Properties predicted by machine learning for possibly hypothetical materials (not calculations):

| crystal | method | remark | work of separation W_sep [J/m^2] |
|---|---|---|---|
| Ta₂CdS₆ homobilayer | ML-r2SCAN+rVV10 | this method failed a lab check | 0.302 |
| bilayer MgCu3I2(OH)6 | ML-r2SCAN+rVV10 | this method failed a lab check | 0.618 |
| TaRuS₄ homobilayer | ML-r2SCAN+rVV10 | this method failed a lab check | 0.364 |
| Sb₂S₃ homobilayer | ML-r2SCAN+rVV10 | this method failed a lab check | 0.291 |
| TaFe₂Te₃ homobilayer | ML-r2SCAN+rVV10 | this method failed a lab check | 0.340 |
| TeI₃ homobilayer | ML-r2SCAN+rVV10 | this method failed a lab check | 0.226 |
| CoC₂N₂S₂ homobilayer | ML-r2SCAN+rVV10 | this method failed a lab check | 0.219 |
| bilayer Nb2CuSe4 | ML-r2SCAN+rVV10 | this method failed a lab check | 0.402 |
| LuAsS₃ homobilayer | ML-r2SCAN+rVV10 | this method failed a lab check | 0.268 |
| ScHCl homobilayer | ML-r2SCAN+rVV10 | this method failed a lab check | 0.232 |
| Ti₂SbTe₂ homobilayer | ML-r2SCAN+rVV10 | this method failed a lab check | 0.382 |
| MgB₂Se₆ homobilayer | ML-r2SCAN+rVV10 | this method failed a lab check | 0.264 |
| CrCu₂Se₄ homobilayer | ML-r2SCAN+rVV10 | this method failed a lab check | 0.354 |
| Nb₃SiSe₆ homobilayer | ML-r2SCAN+rVV10 | this method failed a lab check | 0.360 |
| SrB₂Se₆ homobilayer | ML-r2SCAN+rVV10 | this method failed a lab check | 0.353 |
| PdCl₂ homobilayer | ML-r2SCAN+rVV10 | this method failed a lab check | 0.258 |